Output of a DFT surrogate for known or invented materials (not simulated directly).

- Tl2PbCu(NO2)6 [No. 69]: ML-HSE06 predicted band gap Eg 2.09 eV
- Ag2TeF6 [P42/mnm]: ML-HSE06 predicted band gap Eg 3.96 eV
- LaCdAsSe [P-3m1]: ML-G0W0 with spin-orbit coupling predicted band gap Eg 1.61 eV
- RbTlCdF4 [No. 107]: ML-HSE06 predicted band gap Eg 5.17 eV
- Sr3LaIrO6 [No. 167]: ML-HSE06 predicted band gap Eg 3.50 eV
- Tl2PbThSe4 [No. 10]: ML-HSE06 predicted band gap Eg 1.52 eV
- Rh5AuSn4 [No. 123]: ML-HSE06 predicted band gap Eg 0.00 eV
- CaLaAgTe3 [Pnma]: ML-HSE06 predicted band gap Eg 1.53 eV
- ZnCd2Ir6O9 [No. 22]: ML-HSE06 predicted band gap Eg 0.55 eV
- KAu3Hf2O6 [No. 12]: ML-DD-r2SCANH with spin-orbit coupling predicted band gap Eg 3.26 eV
- Cs2Cr3O9(SeO3) [No. 173]: ML-HSE06 predicted band gap Eg 3.92 eV
- Ca4CdSe5 [No. 160]: ML-HSE06 predicted band gap Eg 2.69 eV
- SrZnO2 [No. 152]: ML-HSE06 predicted band gap Eg 3.89 eV
- Tl2Cu3CrF12 [C2/m]: ML-HSE06 predicted band gap Eg 2.40 eV
- SiBr2 [No. 62]: ML-DD-r2SCANH predicted band gap Eg 3.20 eV
- BaSr2PbCl8 [No. 47]: ML-HSE06 predicted band gap Eg 5.32 eV